ML estimates for possibly hypothetical materials.

[ML-r²SCAN+rVV10] amorphous Zr57Nb32Ba11 oxide (remark: a learned potential made the glass): mass density ρ_m = 5.19 g/cm^3